Surrogate-model predictions for known or invented materials.

When Pd₃Rb₂S₂Se₆ [P3̄, trigonal] (at T = 300 K) is calculated with ML-r²SCAN+rVV10, the thermal diffusivity of the lattice is 0.6 mm²/s.